Values estimated by a neural network for known or invented materials (not calculations):

formula  method  remark  DC dielectric constant
a-La0.67Si0.22Mg0.11O1.209N0.23  ML-r²SCAN  a learned potential made the glass  21.8